crystal, space group, case, functional, remark, result
amorphous Ga15Te85, -, -, ML-r2SCAN+rVV10, a learned potential made the glass, ΔE_f -0.03 eV per atom
La5Ag4Al, P4/mmm, -, ML-r2SCAN, -, estimated bandgap energy 0.00 eV
Ba2Yb4Nb4FeSe16, P4/mmm, (001) surface plane, ML-r2SCAN+rVV10, -, electron work function 4.52 eV
V5CrNiSe8, I4/m, (310) surface plane, ML-r2SCAN, -, surface formation energy 0.58 J/m²
crystalline RuNbN2 on amorphous Al2O3, -, -, ML-r2SCAN, a learned potential made the glass; this method failed a lab check, effective work function of the metal on the dielectric 3.90 eV
CaHf3O7, R-3m, -, ML-r2SCAN, -, electronic dielectric constant 4.15
tetragonal Ba3SiO5(110)/rhombohedral CsICl2(10-11) heterojunction, -, -, ML-r2SCAN+rVV10 with HSE06 band edges, -, valence band step from CsICl2 to Ba3SiO5 0.72 eV
CuS2O6F2, P-3, -, ML-r2SCAN and r2SCAN+rVV10, -, ε_s 4.50
Ho3Ti4Ir7, P3m1, -, ML-r2SCAN, -, plasma frequency 2.49 eV
C10H9ClN2O, P-1, -, ML-r2SCAN+rVV10, -, hole eff. mass 7.8 m₀
TiPt8 on N-terminated diamond(100), -, -, ML-r2SCAN, -, interface energy 3.70 J/m²
Si2BC2As, Cmc2_1, (130) surface plane, ML-r2SCAN, -, IP 5.28 eV
1L h-BN/Ir(100), -, -, ML-r2SCAN+rVV10, -, ideal work of separation (unrelaxed) 0.50 J/m²
ScIn3S6, I4_1/amd, -, ML-r2SCAN+rVV10, -, E_form -1.10 eV per atom
a-Al0.53La0.35Si0.09Ta0.03O1.575, -, -, ML-HSE06, a learned potential made the glass, estimated band gap (tail states included) 5.38 eV
LaPdGe, P-62m, -, ML-r2SCAN, -, electron-phonon resistivity at 300 K 84 micro-ohm cm